Estimates, from a fitted model

For each compound: ML-estimated hardness [GPa]; ML-estimated heat of formation [eV/atom]
V2.29Cr0.132Fe0.168Ti0.41O5: 10.9 -2.63
NaIn2P2F13: 1.96 -2.69
EuMnCuO3: 5.6 -2.24
ClCo (Pm-3m, #221): 1.18 -0.65
FeNO3: 2.73 -0.79
Nb0.9Rh0.1: 4.06 -0.12
Al0.9Rh0.1H1.88: 3.26 -0.11
Al3LaSr3O9: 7.8 -3.47
ZrLi2Te3: 1.43 -1.10
Ca0.931In1.8961Mg0.1649Al0.008: 2.02 -0.43
GdPt0.88Zn1.12: 3.93 -0.87
CoCrAs: 6.9 -0.28
Y2Pt4Pd2B: 5.8 -0.93
HfC2: 17.9 -0.48
Pt2Ir4Sc2Si: 8.5 -0.93
R-3c CoFeO3: 10.4 -1.53